Output of a DFT surrogate for materials that may not exist (not simulated directly):

Within ML-r2SCAN, tetragonal Ag1 Cu15 V4 (space group No. 123) is found to have an enthalpy of formation of 0.06 eV per atom.
orthorhombic Ge1 La2 Mn5 Sn2 (space group No. 63) was studied in ML-r2SCAN, where its enthalpy of formation equals -0.43 eV per atom.
Within ML-HSE06, rhombohedral Ca6 Ge1 S9 Tl1 Y1 (space group No. 166) is found to have an enthalpy of formation of -1.93 eV per atom.
tetragonal Ba26 Ca13 Fe12 O24 (space group No. 87) was studied in ML-r2SCAN, where its enthalpy of formation equals -1.76 eV per atom.
cubic Fe1 Mo1 Os1 Ru3 V6 (space group No. 225) was studied in ML-r2SCAN, where its enthalpy of formation equals -0.27 eV per atom.
Within ML-r2SCANh, monoclinic Cs4 K1 Nb5 O15 (space group No. 6) is found to have an enthalpy of formation of -2.72 eV per atom.
SrNb2N4 (space group P1) was studied in ML-r2SCAN, where its enthalpy of formation equals -1.19 eV per atom.
monoclinic As1 O7 P1 Pd2 (space group No. 8) was studied in ML-r2SCAN+U, where its enthalpy of formation equals -1.31 eV per atom.